Estimated by a model fitted to DFT

1. CoAl (110) coating on LaScO$_3$ (001): surrogate r²SCAN+rVV10 (remark: this method failed a lab check: a work of adhesion's change between two substrates) work of separation 1.56 J/m²
2. fcc Al (111)/cubic FeRh (100): surrogate r²SCAN+rVV10 work of separation 3.82 J/m²
3. Ce (001) coating on Sr-terminated SrHfO$_3$ (101): surrogate r²SCAN+rVV10 (remark: this method failed a lab check: a work of adhesion's change between two substrates) work of separation 1.27 J/m²
4. cubic FeCo (110)/trigonal Co$_2$AlSi$_2$ (01-11): surrogate r²SCAN+rVV10 work of separation 3.96 J/m²
5. cubic La (100)/monoclinic TaSb$_2$ (20-1): surrogate r²SCAN+rVV10 work of separation 2.51 J/m²
6. hexagonal BaNiO3(11-20)/tetragonal PtS(001) stack: surrogate r²SCAN+rVV10 work of separation 0.75 J/m²
7. cubic BaSe (100)/tetragonal AuI (001): surrogate r²SCAN+rVV10 work of separation 0.25 J/m²
8. MAX-phase V$_2$GaC (0001)/orthorhombic SrCO$_3$ (001): surrogate r²SCAN+rVV10 (remark: this method failed a lab check: work of separation) work of separation 0.97 J/m²
9. orthorhombic GaO$_2$H (100)/tetragonal Ba$_2$ZrO$_4$ (001): surrogate r²SCAN+rVV10 work of separation 0.92 J/m²
10. trigonal ZrTe$_2$ (0001)/orthorhombic ZrGe$_2$ (010): surrogate r²SCAN+rVV10 work of separation 1.06 J/m²
11. Pb (001) coating on WO$_3$ (010): surrogate r²SCAN+rVV10 (remark: this method failed a lab check: a work of adhesion's change between two substrates) work of separation 0.49 J/m²
12. CuPd(110) on TiSi2(111) (C49 structure): surrogate r²SCAN+rVV10 (remark: this method has passed no lab check, and failed one on pairs that react) work of separation 3.47 J/m²
13. tetragonal Bi$_2$OS$_2$ (001)/tetragonal InGaAs$_2$ (001) [zincblende (100)]: surrogate r²SCAN+rVV10 work of separation 0.58 J/m²
14. MAX-phase Ti$_2$AlN (0001)/orthorhombic Ca$_3$VN$_3$ (010): surrogate r²SCAN+rVV10 (remark: this method failed a lab check: work of separation) work of separation 2.08 J/m²
15. cubic Fe (110)/cubic ErNiSb (110): surrogate r²SCAN+rVV10 (remark: this method failed a lab check: work of separation) work of separation 2.93 J/m²
16. hexagonal NdGa$_2$ (0001)/tetragonal Pd$_4$Se (001): surrogate r²SCAN+rVV10 work of separation 3.85 J/m²
17. orthorhombic PdSi (111)/fcc Cu (110): surrogate r²SCAN+rVV10 work of separation 2.87 J/m²
18. hexagonal Ta$_5$N$_6$ (0001)/bcc W (110): surrogate r²SCAN+rVV10 work of separation 2.96 J/m²
19. cubic LaSn$_3$ (110)/tetragonal TaTe$_4$ (100): surrogate r²SCAN+rVV10 work of separation 0.91 J/m²
20. hexagonal V$_2$AlC (0001)/cubic LuRh$_2$ (110): surrogate r²SCAN+rVV10 work of separation 4.78 J/m²
21. cubic CuI (110)/c-BN (110): surrogate r²SCAN+rVV10 work of separation 0.27 J/m²
22. fcc Pb (100)/rhombohedral MgCO$_3$ (10-14): surrogate r²SCAN+rVV10 (remark: this method failed a lab check: work of separation) work of separation 0.31 J/m²
23. tetragonal TiGa$_3$ (101)/bcc Li (100): surrogate r²SCAN+rVV10 work of separation 2.12 J/m²
24. cubic Mo$_3$Ga (111)/hexagonal Pt$_2$Si$_3$ (0001): surrogate r²SCAN+rVV10 work of separation 4.33 J/m²
25. tetragonal VNi$_3$ (001)/C15 MgCu$_2$ (111): surrogate r²SCAN+rVV10 work of separation 3.91 J/m²
26. hexagonal AgCoO$_2$ (10-10)/1:2 ordered perovskite Ba$_3$MgNb$_2$O$_9$ (10-12): surrogate r²SCAN+rVV10 work of separation 1.29 J/m²
27. orthorhombic ZrSi (111)/β-WP$_2$ (010): surrogate r²SCAN+rVV10 work of separation 2.32 J/m²
28. Al3Sc(111) on Ta3N5(110) (pseudobrookite structure): surrogate r²SCAN+rVV10 (remark: this method failed its lab check) work of separation 1.74 J/m²
29. rock-salt NdSb (100)/CrB-type TaB (010): surrogate r²SCAN+rVV10 work of separation 2.9 J/m²
30. cubic K$_2$O (111)/orthorhombic MgB$_4$ (100): surrogate r²SCAN+rVV10 work of separation 1.19 J/m²
31. hexagonal Pd$_2$Si (10-10)/cubic ScPt (110): surrogate r²SCAN+rVV10 work of separation 2.98 J/m²
32. orthorhombic Ru$_5$Si$_3$ (110)/tetragonal InGaSb$_2$ (100) [zincblende (110)]: surrogate r²SCAN+rVV10 (remark: this method failed a lab check: work of separation) work of separation 2.57 J/m²